ML-r2SCAN gives Ca2Pd3ZnSn4 (space group P-4m2) an ε2^inter(0.5 eV) of 61.
ML-r2SCAN+rVV10 gives BaSr2AsN (space group P4/mmm) an ε2^inter(0.5 eV) of 2.23.
ML-r2SCAN gives Nb6PtIn (space group Pm-3) an ε2^inter(0.5 eV) of 111.
ML-r2SCAN+rVV10 gives Zn2Cu3 (space group R-3c) an ε2^inter(0.5 eV) of 59.
ML-r2SCAN gives Cr2TeAl (space group Amm2) an ε2^inter(0.5 eV) of 15.9.
ML-r2SCAN predicts that CoNiB (space group C2/m) has an ε2^inter(0.5 eV) of 74.
ML-r2SCAN gives ordered Ga0.5Al0.5 (space group P4/nmm) an ε2^inter(0.5 eV) of 136.
ML-r2SCAN predicts that ordered Mg2.5Zn0.5Al2 (space group P4/mmm) has an ε2^inter(0.5 eV) of 68.
ML-r2SCAN gives Mg6CuAg5 (space group Immm) an ε2^inter(0.5 eV) of 37.9.
ML-r2SCAN gives Ba2Au2Ga (space group C2/m) an ε2^inter(0.5 eV) of 61.
ML-r2SCAN gives Sr2YZn (space group I4/mmm) an ε2^inter(0.5 eV) of 61.
ML-r2SCAN predicts that BaLaPt8B2 (space group P6/mmm) has an ε2^inter(0.5 eV) of 46.
ML-r2SCAN predicts that Gd10Al5Co6Ru9 (space group P-42m) has an ε2^inter(0.5 eV) of 61.
ML-r2SCAN gives Zr4AuPt2S (space group P-6m2) an ε2^inter(0.5 eV) of 67.
ML-r2SCAN predicts that RhCu5Ga2 (space group P4/mmm) has an ε2^inter(0.5 eV) of 70.
ML-r2SCAN predicts that Ni3Pd (space group R-3m) has an ε2^inter(0.5 eV) of 78.
ML-r2SCAN predicts that ZrMo14C (space group P4/mmm) has an ε2^inter(0.5 eV) of 79.
ML-r2SCAN predicts that Mn2Nb4Co9Rh9 (space group P4/mmm) has an ε2^inter(0.5 eV) of 63.
ML-r2SCAN predicts that Sc4AgGeC2 (space group P-6m2) has an ε2^inter(0.5 eV) of 25.7.
ML-r2SCAN+rVV10 gives SnSe (space group Fm-3m) an ε2^inter(0.5 eV) of 13.8.
ML-r2SCAN+rVV10 predicts that La6PtN (space group C2/m) has an ε2^inter(0.5 eV) of 70.
ML-r2SCAN gives Ni3AuO8 (space group R-3) an ε2^inter(0.5 eV) of 18.7.
ML-r2SCAN predicts that Re3Ru2OsB9 (space group R3m) has an ε2^inter(0.5 eV) of 37.6.
ML-r2SCAN predicts that MnGaSn5 (space group P4/mmm) has an ε2^inter(0.5 eV) of 147.
ML-r2SCAN gives Y2NiAu16 (space group R3m) an ε2^inter(0.5 eV) of 117.
ML-r2SCAN gives Al16CoIr7Pd7Rh (space group Pmmn) an ε2^inter(0.5 eV) of 65.
ML-r2SCAN gives YPdAl (space group P-62m) an ε2^inter(0.5 eV) of 62.
ML-r2SCAN gives Y3In6Ir4Rh2 (space group P-3m1) an ε2^inter(0.5 eV) of 72.
ML-r2SCAN predicts that Sc8Ag4P3N (space group Pmc21) has an ε2^inter(0.5 eV) of 51.
ML-r2SCAN gives Au3InSn (space group Cmcm) an ε2^inter(0.5 eV) of 96.
ML-r2SCAN gives Sr3IrPt2Sn3 (space group P-62m) an ε2^inter(0.5 eV) of 46.
ML-r2SCAN gives TaCoIr2 (space group P4/mmm) an ε2^inter(0.5 eV) of 31.0.